Estimates from a network trained on simulations for known or invented materials:

With ML-DFT-HSE06, we obtain for an I interstitial in orthorhombic PtOI2 in Pca21, orthorhombic (remark: further charges may be stable) a (+1/0) defect level above the top of the valence band of 0.8 eV.

With ML-r2SCAN with HSE06 band edges, we obtain for an Y interstitial in orthorhombic AcYO3 in Ibca, orthorhombic (remark: further charges may be stable) a (+1/0) defect level above the top of the valence band of 4.5 eV.

With ML-r2SCAN with HSE06 band edges, we obtain for Mg on Cu's site in Cu2CdSnSe3S in Cm (remark: further charges may be stable) a (+1/0) defect level above the top of the valence band of 0.7 eV.

Calculations on Nb on Hf's site in Hf3TiO8 in I-42m with ML-DFT-HSE06 (remark: further charges may be stable) yield a (+1/0) defect level above the top of the valence band of 3.8 eV.

Calculations on I on the Te site in rhombohedral Sb2Te3 in R-3m, rhombohedral with ML-r2SCAN+rVV10 with HSE06 band edges (remark: further charges may be stable) yield a (+1/0) defect level above the top of the valence band of 0.4 eV.

Calculations on Mg on the Ga site in hexagonal GaN in P63mc, hexagonal with ML-DFT-HSE06 (remark: further charges may be stable) yield a (+1/0) defect level above the top of the valence band of 0.0 eV.

With ML-r2SCAN+rVV10 with HSE06 band edges, we obtain for Zn on the Se site in monoclinic GeAsSe in C2/m, monoclinic (remark: further charges may be stable) a (+1/0) defect level above the top of the valence band of 0.3 eV.

Calculations on Br on the O site in orthorhombic TaRhSr4O8 in Cmmm, orthorhombic with ML-DFT-HSE06 (remark: further charges may be stable) yield a (+1/0) defect level above the top of the valence band of 2.4 eV.

Calculations on Co on the Ge site in monoclinic GeS2 in P21/c, monoclinic with ML-DFT-HSE06 (remark: further charges may be stable) yield a (+1/0) defect level above the top of the valence band of 0.2 eV.

Calculations on a vacancy on the Er sublattice in monoclinic ErP5 in P21/m, monoclinic with ML-DFT-HSE06 (remark: further charges may be stable; 4f levels left out) yield a (+1/0) defect level above the top of the valence band of 0.3 eV.

With ML-r2SCAN+rVV10 with HSE06 band edges, we obtain for F on the S site in rhombohedral Bi2Te2S in R-3m, rhombohedral (remark: further charges may be stable) a (+1/0) defect level above the top of the valence band of 0.7 eV.

Calculations on a vacancy on the F sublattice in monoclinic Te2As3SeF3 in C2/c, monoclinic with ML-r2SCAN+rVV10 with HSE06 band edges (remark: further charges may be stable) yield a (+1/0) defect level above the top of the valence band of 0.8 eV.

Calculations on Al on the Zn site in monoclinic Zn3TeSe2 in Cc, monoclinic with ML-r2SCAN+rVV10 with HSE06 band edges (remark: further charges may be stable) yield a (+1/0) defect level above the top of the valence band of 2.2 eV.

With ML-DFT-HSE06, we obtain for O on the As site in tetragonal ordered Mg0.5Hg0.5SnAs2 in I-4, tetragonal (remark: further charges may be stable) a (+1/0) defect level above the top of the valence band of 0.4 eV.

With ML-r2SCAN+rVV10 with HSE06 band edges, we obtain for Pb on the Tl site in monoclinic TlPF6 in C2/c, monoclinic (remark: further charges may be stable) a (+1/0) defect level above the top of the valence band of 5.2 eV.

Calculations on vanadium on the In site in tetragonal InBa3Se4Br in I4/mcm, tetragonal with ML-r2SCAN+rVV10 with HSE06 band edges (remark: further charges may be stable) yield a (+1/0) defect level above the top of the valence band of 1.3 eV.

With ML-r2SCAN+rVV10 with HSE06 band edges, we obtain for a S-on-Hg antisite defect in orthorhombic Hg2CdS3 in Cmc21, orthorhombic (remark: further charges may be stable) a (+1/0) defect level above the top of the valence band of 0.6 eV.

With ML-DD-RSH-CAM, we obtain for Al on the Zn site in tetragonal GaZn2AgO4 in I-42m, tetragonal (remark: further charges may be stable) a (+1/0) defect level above the top of the valence band of 2.6 eV.

With ML-r2SCAN with HSE06 band edges, we obtain for a H interstitial defect in rhombohedral KYS2O8 in R-3, rhombohedral (remark: further charges may be stable) a (+1/0) defect level above the top of the valence band of 4.3 eV.

Calculations on F on the Cl site in rhombohedral KZn2BO3Cl2 in R32, rhombohedral with ML-DFT-HSE06 (remark: further charges may be stable) yield a (+1/0) defect level above the top of the valence band of 1.6 eV.

Calculations on Li on the Al site in triclinic Al2BeGe2As4 in P1, triclinic with ML-DFT-HSE06 (remark: further charges may be stable) yield a (+1/0) defect level above the top of the valence band of 0.0 eV.

With ML-DFT-HSE06, we obtain for interstitial Sr in SrZnS2 in Pnma (remark: further charges may be stable) a (+1/0) defect level above the top of the valence band of 3.1 eV.

Calculations on Pr on the Hg site in tetragonal ordered Hg0.25Cd0.25Zn0.5Se in I-42m, tetragonal with ML-r2SCAN+rVV10 with HSE06 band edges (remark: further charges may be stable; 4f levels left out) yield a (+1/0) defect level above the top of the valence band of 1.4 eV.

With ML-r2SCAN+rVV10 with HSE06 band edges, we obtain for Ti on Zn's site in Zn2GaF5 in C2/c (remark: further charges may be stable) a (+1/0) defect level above the top of the valence band of 2.6 eV.

With ML-DFT-HSE06, we obtain for S on the F site in rhombohedral PtCuF6 in R-3, rhombohedral (remark: further charges may be stable) a (+1/0) defect level above the top of the valence band of 1.0 eV.

Calculations on interstitial O in Fe4P6ON12 in I-43m with ML-r2SCAN with HSE06 band edges (remark: further charges may be stable) yield a (+1/0) defect level above the top of the valence band of 0.7 eV.

With ML-DFT-HSE06, we obtain for N on O's site in Ca3V2O8 in P2 (remark: further charges may be stable) a (+1/0) defect level above the top of the valence band of 2.0 eV.

Calculations on a Zn-on-Ga antisite defect in trigonal GaInZnSe2S2 in P-3m1, trigonal with ML-r2SCAN with HSE06 band edges (remark: further charges may be stable) yield a (+1/0) defect level above the top of the valence band of 0.2 eV.

Calculations on a H interstitial defect in trigonal HfNiS2 in P3m1, trigonal with ML-DD-RSH-CAM (remark: further charges may be stable) yield a (+1/0) defect level above the top of the valence band of 0.9 eV.

With ML-DFT-HSE06, we obtain for As on the Ge site in olivine-type Mg2GeSe4 (remark: further charges may be stable) a (+1/0) defect level above the top of the valence band of 1.5 eV.

Calculations on a H interstitial defect in rhombohedral Cu3AgO2 in R-3m, rhombohedral with ML-r2SCAN with HSE06 band edges (remark: further charges may be stable) yield a (+1/0) defect level above the top of the valence band of 1.3 eV.

Calculations on W on Sr's site in Sr3Al2O6 in C2/m with ML-DFT-HSE06 (remark: further charges may be stable) yield a (+1/0) defect level above the top of the valence band of 4.0 eV.